Machine-learning estimates, not calculations

At the ML-estimated HSE06 level, a Hf atom at an interstitial site next to a Ni_i interstitial in monoclinic HfO2 in P21/c shows a binding energy of the neutral pair of 0.89 eV.

According to ML-estimated HSE06, the Cl_i defect next to a single Pd atom replacing Si in silicon has a neutral complex dissociation energy of 1.47 eV.

According to surrogate HSE06, a Li interstitial beside a Cu_Ce substitution in ceria (CeO2) in Fm-3m has a binding energy in the neutral charge state of 3.72 eV.

At the ML-estimated HSE06 level, Re replacing a Ge atom beside P replacing a Ge atom in diamond-cubic Ge in Fd-3m shows a binding energy for P_Ge(+1) + Re_Ge(0) + e⁻ → P_Ge–Re_Ge(0) of 0.54 eV.

According to ML-predicted HSE06, the Ag_La-Mg_La pair in hexagonal La2O3 (remark: shallow levels aren't counted) has a transition level above valence band (0/-1) of 1.02 eV.

At the ML-HSE06 level, a complex of Cd occupying one Si site and the C_O substitutional defect at nearest-neighbour separation in alpha-quartz SiO2 in P3221 shows a Fermi-level-dependent binding energy at the valence band's top of 6.9 eV.

According to ML-estimated r2SCAN, the -2 state of the S interstitial in rutile GeO2 has an energy barrier for diffusion (excluding formation) of 0.75 eV.

At the ML-r2SCAN level, interstitially diffusing Mo, q = +2 in 4H-SiC shows a kinetic barrier to long-range diffusion of 2.99 eV.

According to ML-predicted HSE06, the Hf_Zn substitutional defect next to the Li interstitial in wurtzite ZnO has a binding energy of the +3 complex of -0.93 eV.

At the estimated hybrid DFT (HSE06) level, a Li interstitial defect paired with a vanadium interstitial defect in cubic BN in F-43m shows a binding energy (positive if they attract) (Li_i(+1) + vanadium_i(-1) → Li_i–vanadium_i(0)) of 2.45 eV.

At the ML-predicted HSE06 level, the nearest-neighbour pair of substitutional Sr on the Mg site and Zr occupying one Mg site in B1 MgO shows a neutral-state association energy of 0.21 eV.

At the ML-HSE06 level, the B_Mo-Ga_Mo complex in 2H-MoS2 in P63/mmc shows a binding energy associated with B_Mo(-2) + Ga_Mo(-2) → B_Mo–Ga_Mo(-4) of -0.84 eV.

According to ML-r2SCAN, diffusing Ge interstitials in the +2 charge state in zinc-blende ZnSe has a long-range migration barrier of 0.75 eV.

At the estimated HSE06 level, substitutional Si on the B sublattice next to W replacing a B atom in zinc-blende BAs (remark: shallow levels aren't counted) shows a ε(+3/+2) − E_V of 0.24 eV.

At the estimated HSE06 level, Cu in interstitial configuration carrying total charge 0 in zinc-blende AlAs shows an energy barrier for diffusion (excluding formation) of 0.4 eV.

At the ML-predicted HSE06 level, Ag at a Ti site paired with a Cl atom at an interstitial site in tetragonal SrTiO3 in I4/mcm (remark: shallow levels aren't counted) shows a transition level above valence band (+1/0) of 0.63 eV.

According to estimated HSE06, one Zn atom in place of a host Ga atom adjacent to a single Cd atom replacing Ga in alpha-GaN (remark: shallow levels aren't counted) has a transition level above valence band (+1/0) of 0.08 eV.

According to ML-estimated HSE06, the nearest-neighbour pair of P at a site normally held by O and Hf at a site normally held by Al in α-Al2O3 has a binding energy (attraction positive) for Hf_Al(+1) + P_O(+4) → Hf_Al–P_O(+5) of -0.99 eV.

At the surrogate HSE06 level, the Be_Al-P_N complex in wurtzite AlN (remark: shallow levels aren't counted) shows a position of the +3/+2 level above the VBM of 0.72 eV.

According to ML-predicted HSE06, the nearest-neighbour configuration of the Be_Y substitutional defect and Zn substituting for Y in cubic Y2O3 in Ia-3 (remark: shallow levels aren't counted) has a ε(-2/-4) − E_V of 5.53 eV.

According to estimated r2SCAN, migration of interstitial tin in Si2N2O in Cmc21 (orthorhombic, charge +4) has a long-range migration barrier of 1.48 eV.

At the surrogate r2SCAN level, interstitial W atoms carrying total charge +3 in Sc2O3 in Ia-3 (bixbyite) shows a long-range migration barrier of 2.35 eV.

At the ML-estimated r2SCAN level, mobile interstitial Fe, q = +2 in rhombohedral LiTaO3 shows an activation energy for migration of 1.81 eV.

According to ML-estimated HSE06, the +2 state of vacancy-mediated C_As (V_As partner) in GaAs (zinc-blende) has a diffusion barrier of 2.33 eV.